These calculated values have been blurred a little, so none is exact.

For the cubic LaCd(110)/orthorhombic Sr₂Nb₂O₇(010) interface (remark: this method failed a lab check: a barrier's change between two metals on one substrate), we find the approximate r2SCAN+rVV10 with HSE06 band edges Schottky barrier height for holes to be about 4.38 eV.
Note that the approximate r2SCAN+rVV10 with HSE06 band edges Schottky barrier height for holes for the cubic LaTe(100)/cubic Rb₃AuO(110) interface (remark: this method failed a lab check: a barrier's change between two metals on one substrate) is about 1.17 eV.
Evaluating the interfacial segregation energy relative to bulk GaN for interfacial Mg occupying Al or Ga lattice sites in the AlN/GaN(0001) heterostructure (sheet concentration of 2.85×10¹⁴ atoms/cm²) with approximate DFT-r2SCAN gives -0.07 eV.
Our approximate HSE06 (Ansatz, on a learned potential's structure, mesh ang: 24) estimate of the E_seg per defect for the Si-segregated Σ5(210) boundary in Ir (interstitial position 1) is about -1.03 eV.
Next is monolayer PtSTe stacked on monolayer PtS₂, where approximate r2SCAN+rVV10 with HSE06 band edges puts the conduction band step from the bottom layer to the top layer at about 0.48 eV.
Based on approximate r2SCAN (Ansatz, relaxing), the E_seg per defect for a Σ3(111) grain boundary in W with its roomy atom taken out and its tight atom taken out is estimated at about -3.7 eV.
We report the approximate DFT-r2SCAN rigid work of separation for a crystalline HfN gate electrode on amorphous Al₂O₃, with 4.5 interfacial O atoms per nm² (remark: a learned potential made the glass) as 5.38 J/m².
System: the Nb_Ti–Ga_Ti complex in rutile TiO₂ (remark: sensitive to the host's soft mode); functional: approximate DFT-HSE06; transition level ε(0/+1) measured from the VBM: -0.17 eV.
The value we adopt for the approximate dielectric-dependent hybrid + SOC valence band step from the second layer to the first layer of β-AlIn0.5Ga0.5O3/β-Al0.5Ga1.5O3 on β-Ga2O3(−201) (remark: this method failed a lab check: barrier for holes) is about 0.07 eV.
We consider Nᵢ diffusion in MoS₂ (P6₃/mmc, #194, bulk 2H, q = 0, unpaired electrons: 1), for which the approximate DFT-r2SCAN upper-bound estimate of the three-dimensional migration energy barrier is 2.27 eV.
For Co Σ11(113) GB + P_Co at the loose site, the approximate LDA (VASP, mesh ang: 32) E_seg per defect is about -0.07 eV.
For a system consisting of the Ga_Zn–Cu_Zn complex in B4 ZnO, the approximate DFT-HSE06 pair binding energy for neutral pair from neutral constituents (> 0 is attractive) is 0.0 eV.
